# Learned estimates of DFT results for materials that may not exist (not calculations)

monoclinic Mg(ClO3)2·2H2O (001) in #14, from the bulk band edges | ML-hybrid DFT (HSE06) | ionization potential 8.92 eV
monoclinic Ge1 In2 Te4 (100) in #12, from the bulk band edges | ML-hybrid DFT (HSE06) | ionization potential 4.91 eV
triclinic O6 Pd1 Y3 (110) in #2, from the bulk band edges | ML-DFT (r2SCAN) | ionization potential 4.78 eV
monoclinic Ba4 Ir3 Nd1 O12 (40-1) in #12, from the bulk band edges | ML-hybrid DFT (HSE06) (remark: 4f levels left out) | ionization potential 4.54 eV
orthorhombic Cl1 F2 In1 (110) in #63, from the bulk band edges | ML-DFT (r2SCAN) | ionization potential 8.27 eV
monoclinic Ni5 O6 (101) in #8, from the bulk band edges | ML-r2SCAN+U | ionization potential 5.37 eV
monoclinic Ge1 Pt1 S2 Se1 (20-1) in #12, from the bulk band edges | ML-r2SCAN+rVV10 | ionization potential 5.75 eV
triclinic C2H4CuN8O2 (100) in #2, from the bulk band edges | ML-hybrid DFT (HSE06) | ionization potential 7.90 eV
triclinic Ag1 Cu1 Ge2 S6 Se1 (101) in #1, from the bulk band edges | ML-r2SCAN+rVV10 | ionization potential 5.78 eV
LuCu6Ta7O22 in P2/c, (011) surface, from the bulk band edges | ML-r2SCAN+U | ionization potential 5.76 eV
tetragonal Cl5 Cs3 Mn1 (101) in #140, from the bulk band edges | ML-hybrid DFT (HSE06) | ionization potential 7.09 eV
orthorhombic O5 Sn2 Sr1 (001) in #63, from the bulk band edges | ML-hybrid DFT (HSE06) | ionization potential 6.25 eV